ML-r2SCAN on a learned potential's paths predicts that V$_{\mathrm{Zr}}$ migration in zirconium (P6/mmm, #191) (path: the easiest) has a migration energy of 0.52 eV.
ML-HSE06 hybrid DFT gives Zr3GeO8 (C222) (remark: without LO-TO splitting) a highest-frequency Γ mode without LO–TO splitting of 791 cm⁻¹.
ML-r2SCAN meta-GGA gives Ca$_{3}$Ga$_{5}$ (Cmmm, #65) a ΔE$_{f}$ of -0.52 eV/atom.
ML-r2SCAN meta-GGA predicts that the (01$\bar{1}$1) face of FeRe$_{3}$C$_{2}$ (P3m1, #156) has a surface energy σ of 3.24 J m⁻².
ML-r2SCAN+rVV10 with HSE06 band edges predicts that the tetragonal NbP(001)/tetragonal InGaP$_{2}$(100) [zincblende (110)] contact (remark: this method failed a lab check) has an n-type Schottky barrier of 1.08 eV.
ML-r2SCAN meta-GGA predicts that the Fe/β-Ga$_{2}$O$_{3}$(100) metal-semiconductor junction has an interfacial energy of 3.57 J m⁻².
ML-r2SCAN+D3 gives melt-quenched amorphous Ga$_{12}$Ge$_{13}$As$_{47}$Te$_{15}$Se$_{13}$ (at.%) (remark: a learned potential made the glass) an energy of formation of -0.06 eV/atom.
ML-r2SCAN with HSE06's shift gives melt-quenched amorphous Si$_{0.71}$Ti$_{0.29}$O$_{0.76}$N$_{0.83}$ (remark: a learned potential made the glass; this method failed a lab check) an estimated Tauc gap of 3.42 eV.
ML-r2SCAN+rVV10 with HSE06 band edges predicts that P-62m Pd2Si(11-21) on Aea2 Si2CN4(100) (remark: this method failed a lab check) has an n-type Schottky barrier of 3.58 eV.
ML-r2SCAN+rVV10 with HSE06 band edges predicts that the In(101)/calcite-type CaCO$_{3}$(10$\bar{1}$4) interface has an n-type Schottky barrier of 3.27 eV.
ML-r2SCAN meta-GGA predicts that AlPuWO$_{4}$(SeO$_{4}$) (I$\bar{4}$, #82) has an effective mass (holes) of 48 m_e.
ML-r2SCAN+rVV10 predicts that cubic BeTe(100) on top of cubic BaO(100), fit 2 (remark: this method failed a lab check) has a W$_{sep}$ of 1.49 J m⁻².
ML-r2SCAN meta-GGA gives NaS2 (I-42d) an electronic dielectric permittivity ε$_{el}$ (r2SCAN meta-GGA) of 3.92.
ML-r2SCAN meta-GGA gives amorphous Ge81Al13Ti6 oxide (remark: a learned potential made the glass) an energy of formation of -2.27 eV/atom.
ML-r2SCAN meta-GGA gives the (121) face of Ag$_{16}$GaB$_{15}$Se$_{32}$ (I$\bar{4}$, #82) a surface energy σ of 0.30 J m⁻².
ML-r2SCAN+rVV10 predicts that Ba3SrSb2O (P21/c) (remark: without LO-TO splitting) has a highest-frequency Γ mode without LO–TO splitting of 331 cm⁻¹.